LaOCl(001) grown on GeF2(101) by ML-r2SCAN+rVV10 (remark: this method failed a lab check) => work of separation 0.29 J/m²
BiCuS2(001) grown on hexagonal GaN(10-10) by ML-r2SCAN+rVV10 (remark: this method failed a lab check) => work of separation 1.06 J/m²
AgCl(110) grown on tetragonal BaCu2Se2(001), coincidence cell 2 by ML-r2SCAN+rVV10 (remark: this method failed a lab check) => work of separation 0.89 J/m²
Ibam Ba2ZnAs2(110) on R-3c Al2O3(0001) by ML-r2SCAN+rVV10 (remark: this method failed a lab check) => work of separation 1.45 J/m²
BiTi8O7(010) grown on SrSn(001) by ML-r2SCAN+rVV10 (remark: this method failed a lab check) => work of separation 1.03 J/m²
TiN(100) grown on CdTe(110) by ML-r2SCAN+rVV10 (remark: this method failed a lab check) => work of separation 0.54 J/m²
Y2Si2O7(010) grown on InTe(110) by ML-r2SCAN+rVV10 (remark: this method failed a lab check) => work of separation 0.79 J/m²
Ba2ZnBi2(110) grown on Lu2WO6(001) by ML-r2SCAN+rVV10 (remark: this method failed a lab check) => work of separation 0.96 J/m²
InP(100) grown on HfN(100) by ML-r2SCAN+rVV10 (remark: this method failed a lab check) => work of separation 1.79 J/m²
Ag(100) grown on NaCl(100) by ML-r2SCAN+rVV10 (remark: this method failed a lab check) => work of separation 0.40 J/m²
Ni3Se2(10-11) grown on CsHgF3(100) by ML-r2SCAN+rVV10 (remark: this method failed a lab check) => work of separation 1.06 J/m²
α-W(110) grown on YZn(110) by ML-r2SCAN+rVV10 (remark: this method failed a lab check) => work of separation 3.62 J/m²
MgGeAs2(100) grown on Ba2BiSbO6(11-20) by ML-r2SCAN+rVV10 (remark: this method failed a lab check) => work of separation 1.21 J/m²
Fm-3m Al(100) on Pnma LaAsTe(001) by ML-r2SCAN+rVV10 (remark: this method failed a lab check) => work of separation 0.98 J/m²
BaS(100) grown on Sc2Te3(001) by ML-r2SCAN+rVV10 (remark: this method failed a lab check) => work of separation 0.58 J/m²
KSnAs(10-10) grown on Cu3TaSe4(110) by ML-r2SCAN+rVV10 (remark: this method failed a lab check) => work of separation 0.72 J/m²